Machine-learning estimates, not calculations

With ML-r2SCAN meta-GGA, we obtain for migration of the S_{C}–v_{C} pair in 4H-silicon carbide (space group P6₃mc, #186) (doubly positive) a migration barrier of 4.78 eV.

With ML-r2SCAN meta-GGA, we obtain for migration of the N_{O}–v_{O} pair in monoclinic hafnium dioxide (space group P2₁/c, #14) (singly positive) a migration barrier of 2.31 eV.

Calculations on interstitial carbon (Cᵢ) diffusion in rock-salt magnesia (space group Fm3̄m, #225) (doubly negative) with estimated r2SCAN meta-GGA yield a migration barrier of 2.09 eV.

With ML-predicted HSE06 hybrid DFT, we obtain for N migration by the vacancy mechanism in ZrO2 (space group P42/nmc) (tetragonal, on O's site, paired with a vacancy of O, charge +3) a migration barrier of 1.16 eV.

Calculations on migration of the Zn_{Ti}–v_{Ti} pair in anatase titania (space group I4₁/amd, #141) (net charge -4) with surrogate r2SCAN meta-GGA yield a migration barrier of 2.2 eV.

Calculations on interstitial iron (Feᵢ) diffusion in θ-aluminium oxide (space group C2/m, #12) (doubly positive) with ML-estimated HSE06 hybrid DFT yield a migration barrier of 0.55 eV.

With ML-predicted HSE06 hybrid DFT, we obtain for interstitial iron (Feᵢ) diffusion in β-gallia (space group C2/m, #12) (net charge 0) a migration barrier of 0.13 eV.

With ML-estimated HSE06 hybrid DFT, we obtain for interstitial palladium (Pdᵢ) diffusion in rhombohedral lanthanum aluminum oxide (space group R3̄c, #167) (doubly positive) a migration barrier of 2.33 eV.